C2H6KN4O4As [Fdd2] was studied in ML-r2SCAN+rVV10 and r2SCAN, where its largest longitudinal piezoelectric voltage constant equals 82 mV m/N.
Within ML-DFT (r2SCAN), Y(HCO<sub>2</sub>)<sub>3</sub> [R3m, No. 160] is found to have a largest longitudinal piezoelectric voltage constant of 77 mV m/N.
Within ML-r2SCAN+rVV10 and r2SCAN, Cd2TeSe [P3m1] is found to have a largest longitudinal piezoelectric voltage constant of 72 mV m/N.
Within ML-DFT (r2SCAN), CdAg<sub>2</sub>GeS<sub>4</sub> [Pmn2<sub>1</sub>, No. 31] is found to have a largest longitudinal piezoelectric voltage constant of 100 mV m/N.
Ga<sub>2</sub>MgSe<sub>4</sub> [I-4, No. 82] was studied in ML-r2SCAN+rVV10 and r2SCAN, where its largest longitudinal piezoelectric voltage constant equals 37 mV m/N.
Within ML-r2SCAN+U+rVV10 and HSE06, TlCoS<sub>2</sub> [P-4m2, No. 115] is found to have a largest longitudinal piezoelectric voltage constant of 83 mV m/N.
Within ML-r2SCAN+rVV10 and r2SCAN, Ni<sub>5</sub>Nb<sub>3</sub>Sb<sub>5</sub> [C2, No. 5] is found to have a largest longitudinal piezoelectric voltage constant of 10 mV m/N.
Within ML-r2SCAN+rVV10 and r2SCAN, NdAgTe [Pna21] is found to have a largest longitudinal piezoelectric voltage constant of 39 mV m/N.
TiGa<sub>4</sub>InSc<sub>3</sub>ZnO<sub>15</sub> [P2<sub>1</sub>, No. 4] was studied in ML-DFT (r2SCAN), where its largest longitudinal piezoelectric voltage constant equals 10 mV m/N.
Within ML-DFT (r2SCAN), NiPN<sub>2</sub> [I-42d, No. 122] is found to have a largest longitudinal piezoelectric voltage constant of 19 mV m/N.
Within ML-r2SCAN+rVV10 and r2SCAN, Ag<sub>2</sub>CdGeAs<sub>4</sub>SeS<sub>13</sub> [P1, No. 1] is found to have a largest longitudinal piezoelectric voltage constant of 142 mV m/N.
Within ML-r2SCAN+U and HSE06, U(CO3)F [P-62c] is found to have a largest longitudinal piezoelectric voltage constant of 58 mV m/N.
Within ML-r2SCAN+U and HSE06, SnMnMgPaO<sub>6</sub> [Pc, No. 7] is found to have a largest longitudinal piezoelectric voltage constant of 55 mV m/N.
Within ML-r2SCAN+rVV10 and r2SCAN, Ba<sub>3</sub>KSbTe<sub>2</sub> [Cc, No. 9] is found to have a largest longitudinal piezoelectric voltage constant of 53 mV m/N.
Cu2BaGeSeO3 [P1, triclinic] was studied in ML-r2SCAN+rVV10 and r2SCAN, where its largest longitudinal piezoelectric voltage constant equals 117 mV m/N.
Within ML-r2SCAN+rVV10 and r2SCAN, ScH<sub>10</sub>C<sub>10</sub>Cr<sub>2</sub>O<sub>2</sub>I [C2, No. 5] is found to have a largest longitudinal piezoelectric voltage constant of 142 mV m/N.
Cs<sub>7</sub>AsTe<sub>2</sub> [Cm, No. 8] was studied in ML-r2SCAN+rVV10 and r2SCAN, where its largest longitudinal piezoelectric voltage constant equals 133 mV m/N.
La<sub>4</sub>O<sub>4</sub>Se<sub>3</sub> [Amm2, No. 38] was studied in ML-DFT (r2SCAN), where its largest longitudinal piezoelectric voltage constant equals 176 mV m/N.
Within ML-r2SCAN and HSE06, Ba<sub>2</sub>SiSb<sub>2</sub>TeO<sub>12</sub> [I-4, No. 82] is found to have a largest longitudinal piezoelectric voltage constant of 40 mV m/N.
Within ML-r2SCAN+rVV10 and r2SCAN, Sb<sub>2</sub>Te<sub>2</sub>S [R3m, No. 160] is found to have a largest longitudinal piezoelectric voltage constant of 74 mV m/N.
Within ML-DFT (r2SCAN), CaTiInGaO6 [Cmm2] is found to have a largest longitudinal piezoelectric voltage constant of 30 mV m/N.
Ir<sub>2</sub>Al<sub>3</sub>Sr<sub>3</sub>SbO<sub>14</sub> [P321, No. 150] was studied in ML-DFT (r2SCAN), where its largest longitudinal piezoelectric voltage constant equals 37 mV m/N.
Within ML-DFT (r2SCAN), SrBaCl<sub>2</sub>F<sub>2</sub> [C2, No. 5] is found to have a largest longitudinal piezoelectric voltage constant of 84 mV m/N.
F<sub>2</sub>TeSe [R3m, No. 160] was studied in ML-r2SCAN+rVV10 and r2SCAN, where its largest longitudinal piezoelectric voltage constant equals 321 mV m/N.